Machine-learning estimates, not calculations

ML-predicted r2SCAN+rVV10 gives a V3Ge(100)/Pd7Se2(10-1) stack an interface separation energy of 3.95 J m⁻².

ML-predicted r2SCAN+rVV10 predicts that a V(110)/TiSi2(010) [Cmcm] stack has an interface separation energy of 5.12 J m⁻².

ML-predicted r2SCAN+rVV10 gives a Pt(111)/TlI(001) stack (remark: this method failed a lab check: work of separation) an interface separation energy of 1.15 J m⁻².

ML-predicted r2SCAN+rVV10 gives a RuAl(110)/Sr(10-11) stack an interface separation energy of 2.21 J m⁻².

ML-predicted r2SCAN+rVV10 predicts that a Bi2SiO5(110)/BaO(100) stack has an interface separation energy of 0.72 J m⁻².

ML-predicted r2SCAN+rVV10 gives a V(100)/TaNi3(001) stack an interface separation energy of 4.6 J m⁻².

ML-predicted r2SCAN+rVV10 gives a PtSe2(0001)/Ni(110) stack an interface separation energy of 2.02 J m⁻².

ML-predicted r2SCAN+rVV10 gives a MgAg(110)/WSi2(001) stack an interface separation energy of 2.45 J m⁻².

ML-predicted r2SCAN+rVV10 gives Pm-3n Nb3Au(111) on Fm-3m Au(111) an interface separation energy of 3.47 J m⁻².

ML-predicted r2SCAN+rVV10 gives a TaC(100)/Ti5Si4(001) stack an interface separation energy of 2.24 J m⁻².

ML-predicted r2SCAN+rVV10 predicts that Pbcn W2C(010) on P63/mmc Zr(10-10) has an interface separation energy of 5.35 J m⁻².

ML-predicted r2SCAN+rVV10 predicts that a Cu2CdSiS4(010)/AgCu2PS4(010) stack has an interface separation energy of 0.76 J m⁻².

ML-predicted r2SCAN+rVV10 predicts that Fm-3m Cu(111) on P6/mmm NdGa2(0001) has an interface separation energy of 2.83 J m⁻².

ML-predicted r2SCAN+rVV10 gives a KI(110)/BaGeF6(10-10) stack an interface separation energy of 0.42 J m⁻².

ML-predicted r2SCAN+rVV10 predicts that Pm-3m LaPb3(100) on Fm-3m Co2MnGe(100) has an interface separation energy of 2.68 J m⁻².

ML-predicted r2SCAN+rVV10 gives a Sr2NBr(10-14)/RbN3(112) stack an interface separation energy of 0.48 J m⁻².

ML-predicted r2SCAN+rVV10 gives a MgB2(10-11)/NdGa2(0001) stack an interface separation energy of 2.37 J m⁻².

ML-predicted r2SCAN+rVV10 gives Cmcm TiSi2(010) on Pm-3m ZrIr3(100) an interface separation energy of 5.47 J m⁻².

ML-predicted r2SCAN+rVV10 predicts that Sr-terminated SrHfO3(010) covered by Mg(0001) (remark: this method failed a lab check: a work of adhesion's change between two substrates) has a work of interfacial separation per unit area of 0.73 J m⁻².

ML-predicted r2SCAN+rVV10 gives a BiOBr(001)/CdTe(110) stack an interface separation energy of 0.17 J m⁻².

ML-predicted r2SCAN+rVV10 predicts that Pm-3m VIr3(110) on Pnma Ca3AsN(100) (remark: this method failed a lab check: work of separation) has an interface separation energy of 2.63 J m⁻².

ML-predicted r2SCAN+rVV10 predicts that a ZnSe(110)/K2SO4(100) stack has an interface separation energy of 0.31 J m⁻².

ML-predicted r2SCAN+rVV10 predicts that a Nb3Si(100)/Mo(100) stack has an interface separation energy of 4.84 J m⁻².

ML-predicted r2SCAN+rVV10 gives a HfMo2(110)/Nb(110) stack an interface separation energy of 4.48 J m⁻².

ML-predicted r2SCAN+rVV10 gives a Li3NbO4(100)/Sr2In2O5(100) stack an interface separation energy of 1.1 J m⁻².

ML-predicted r2SCAN+rVV10 predicts that an YGe(001)/NiS(11-20) stack has an interface separation energy of 2.25 J m⁻².

ML-predicted r2SCAN+rVV10 predicts that a LaLuO3(001)/CaZrO3(010) stack has an interface separation energy of 1.64 J m⁻².

ML-predicted r2SCAN+rVV10 gives a MgTi2O5(001)/Nd2O2Se(0001) stack an interface separation energy of 1.44 J m⁻².

ML-predicted r2SCAN+rVV10 gives a LiPd(0001)/PbSb2O6(10-11) stack (remark: this method failed a lab check: work of separation) an interface separation energy of 3.48 J m⁻².

ML-predicted r2SCAN+rVV10 gives a Zr5Te6(10-11)/Ag2F(10-10) stack an interface separation energy of 1.13 J m⁻².

ML-predicted r2SCAN+rVV10 predicts that Fddd TiSi2(001) on Pm-3m Pd3Sn(111) has an interface separation energy of 3.34 J m⁻².

ML-predicted r2SCAN+rVV10 predicts that a TaB(010)/Ti2InN(0001) stack has an interface separation energy of 5.67 J m⁻².